Estimates for ideal, clean interfaces

ML-estimated r2SCAN+rVV10 gives Y2C(0001) grown on HfSi2(010) a W_sep of 3.46 J/m².

ML-estimated r2SCAN+rVV10 gives YPt3(100) grown on CdGeAs2(100) (remark: this method failed a lab check: work of separation) a W_sep of 2.83 J/m².